Rough figures, taken from calculations and perturbed at random.

Approximate r2SCAN | chlorine hopping between interstitial positions in O₄SiZr (I4₁/amd, zircon-type, q=-1) (remark: In r2SCAN a form with the displaced host atom further from the guest, or the host further rearranged, lies up to 0.5 eV below the lowest compact form) | upper bound on the migration barrier (in all three dimensions) | 0.15 eV
This section concerns V_La-mediated Ti_La diffusion in La₂O₃ (P3̄m1, hexagonal, q=-2), whose upper bound on the migration barrier (in all three dimensions) in approximate r2SCAN is 3.04 eV.
When Ca migration by the interstitial mechanism in HfZrO4 (Pc, ordered ferroelectric, charge +2) (remark: r2SCAN's barrier changed by +0.34 eV from the smaller supercell to the larger, so it may not be converged in the cell's size) is treated with approximate r2SCAN, the upper bound on the migration barrier (in all three dimensions) is 2.57 eV.
With the approximate r2SCAN functional, the upper bound on the migration barrier (in all three dimensions) for V_Ta-mediated W_Ta diffusion in NTa (P6̄m2, WC-type) works out to about 4.56 eV.
Density functional theory with approximate r2SCAN puts the upper bound on the migration barrier (within the (2 0 -1) plane) for magnesium hopping between interstitial positions in Ga₂O₃ (C2/m, β-phase, q=+2) at 1.01 eV.
For Cu migration by the interstitial mechanism in Ga2O3 (C2/m, β-phase, charge +1), the upper bound on the migration barrier (within the (2 0 -1) plane) at the approximate r2SCAN level of theory is 1.7 eV.
Evaluating the upper bound on the migration barrier (in all three dimensions) for cobalt hopping between interstitial positions in Al₂O₃ (C2/m, θ-phase, q=0, unpaired electrons: 1) with approximate r2SCAN gives 2.5 eV.
Going by approximate r2SCAN, the upper bound on the migration barrier (within the (1 0 0) plane) for arsenic hopping between interstitial positions in Ga₂O₃ (C2/m, β-phase, q=+3) should be about 1.53 eV.
This section concerns V_Ni-mediated Zr_Ni diffusion in NiSi (Pnma, orthorhombic), whose upper bound on the migration barrier (in all three dimensions) in approximate r2SCAN is about 2.79 eV.
For the upper bound on the migration barrier (in all three dimensions) of gallium hopping between interstitial positions in GeO₂ (P3₁21, α-quartz, q=+1) (remark: The lowest form's or the saddle's largest moves, in the smaller cell and then in HSE06, add up to over 0.8 Å, so HSE06's value is less sure), approximate r2SCAN yields 2.32 eV.
Estimated upper bound on the migration barrier (within the (0 0 1) plane) for Sn migration by the interstitial mechanism in InGaZnO4 (P2/m, ordered crystalline, charge +2) (remark: r2SCAN's barrier changed by -0.48 eV from the smaller supercell to the larger, so it may not be converged in the cell's size; In r2SCAN a form with the displaced host atom further from the guest, or the host further rearranged, lies up to 0.3 eV below the lowest compact form) (approximate r2SCAN): 1.5 eV.
[approximate r2SCAN] The upper bound on the migration barrier (in all three dimensions) for cobalt hopping between interstitial positions in O₄SiZr (I4₁/amd, zircon-type, q=+3) (remark: At the highest saddle the closed shell isn't the lowest electronic state; If the spin changes on the way, to 4 unpaired electrons, the barrier in r2SCAN could be as low as 1.07 eV; If the spin changes on the way, to 4 unpaired electrons, the barrier in HSE06 could be as low as 0.86 eV; If the spin changes on the way, to 2 unpaired electrons, the barrier in r2SCAN in the smaller cell could be as low as 1.23 eV) is about 4.02 eV.
For reference, the approximate r2SCAN upper bound on the migration barrier (in all three dimensions) for silver hopping between interstitial positions in O₂Ti (P4₂/mnm, rutile, q=+2, unpaired electrons: 1) (remark: The test that the top is a first-order saddle didn't settle) is about 0.9 eV.
